Estimates, from a fitted model

For each compound: ML-estimated Debye temperature [kelvin]; ML-estimated linear thermal expansion coefficient [10⁻⁶/K]; ML-estimated modulus of compression [GPa]; ML-estimated heat of formation [eV/atom]
Ti5MnSn2: 319 12 116 -0.40
ScV₂Sb₂₀: 205 14 52 -0.15
CaIr0.6Rh0.4O3: 408 10 174 -2.0
SrCu₂P₂: 337 17 80 -0.66
TmRh₄Mn: 295 10 181 -0.52
CeP₂Rh₂: 356 12 147 -1.2
MgAl2Ni: 464 15 92 -0.38
Ca2TbIrF6: 324 15 87 -3.4
PtSb0.7Sn1.3: 234 11 119 -0.50
SrTe₂: 197 18 36.4 -1.3
Sm4BiOs: 179 12 62 -0.54
NbBr₃ (niobium tribromide): 169 23 21.4 -1.1
B2NiF8: 388 21 25.5 -2.8
ErGaRu (P63/mmc): 256 11 119 -0.63
BaMgGe2O6 (C2/c): 410 9 85 -2.6
CsAs₂Ru₂: 217 18 45.2 -0.47
TaNiTe₂: 171 13 45.3 -0.42
hexagonal Fe₁.₅₈₄Ni₁.₀₅₆GeTe₂ (P6₃/mmc, #194): 221 16 53 -0.22
LuPdGe: 263 13 125 -1.0
Dy₂Pt₂In: 215 12 105 -1.1
RbCrSe₂: 246 15 49.5 -1.0
Ru₁.₉₉Mn₀.₀₁Si₃: 566 8 213 -0.55
IrPAs: 448 6.4 193 -0.64
Cs₂Ga₂FeNi: 140 24 19.8 -0.16